Within ML-r2SCAN+rVV10 with HSE06 band edges, the Bi2Ti4O11(201)/perovskite CaSnO3(010) interface is found to have a valence band discontinuity ΔEv (positive if higher in Bi2Ti4O11) of 0.55 eV.
P63mc InN(11-20) on P-4m2 InGaAs2(100) [zincblende (110)] was studied in ML-r2SCAN+rVV10 with HSE06 band edges, where its valence band discontinuity ΔEv (positive if higher in InN) equals -1.03 eV.
Within ML-r2SCAN+rVV10 with HSE06 band edges, the hexagonal MoS2(0001)/BaSiO3(001) interface, lattice match 2 is found to have a valence band discontinuity ΔEv (positive if higher in MoS2) of 0.99 eV.
the CaWO4(001)/SrO2(001) interface was studied in ML-r2SCAN+rVV10 with HSE06 band edges, where its valence band discontinuity ΔEv (positive if higher in CaWO4) equals -2.08 eV.